Estimated by a model fitted to DFT

According to ML-predicted r2SCAN+rVV10, B2 PrCd(111) grown on palmierite-type Ba3P2O8(0001) (remark: this method failed a lab check: work of separation) has an interface separation energy of 1 J/m².
At the ML-predicted r2SCAN+rVV10 level, orthorhombic NiSi(011) grown on cubic Mo3Ga(100) shows an interface separation energy of 4.2 J/m².
At the ML-predicted r2SCAN+rVV10 level, cubic AuZn(110) grown on cubic RuAl(100) shows an interface separation energy of 3.8 J/m².
At the ML-predicted r2SCAN+rVV10 level, delafossite PtCoO2(01-12) grown on α-CaF2(111) (remark: this method failed a lab check: work of separation) shows an interface separation energy of 0.7 J/m².
According to ML-predicted r2SCAN+rVV10, cubic Pd3Sn(110) grown on tetragonal CuGaSe2(101) (remark: this method failed a lab check: work of separation) has an interface separation energy of 1.6 J/m².
According to ML-predicted r2SCAN+rVV10, Pnma IrSi(011) on P-3m1 Tm2O2S(01-11) (remark: this method failed a lab check: work of separation) has an interface separation energy of 1.5 J/m².
At the ML-predicted r2SCAN+rVV10 level, hexagonal YCu5(11-21) grown on orthorhombic FeAl3Si2(110) shows an interface separation energy of 3.3 J/m².
At the ML-predicted r2SCAN+rVV10 level, I4/mmm NbPd3(001) on Pnma Nb2C(100) shows an interface separation energy of 4.1 J/m².
At the ML-predicted r2SCAN+rVV10 level, tetragonal MoO2(001) grown on hexagonal V2AlC(0001) shows an interface separation energy of 3.8 J/m².
At the ML-predicted r2SCAN+rVV10 level, delafossite PtCoO2(0001) grown on hexagonal CuS(0001) shows an interface separation energy of 3.4 J/m².
According to ML-predicted r2SCAN+rVV10, Cu3Au-type VIr3(110) grown on cubic Cu3Au(100) has an interface separation energy of 4.1 J/m².
At the ML-predicted r2SCAN+rVV10 level, face-centered cubic Rh(111) grown on Mn5Si3-type Y5Si3(0001) shows an interface separation energy of 4.3 J/m².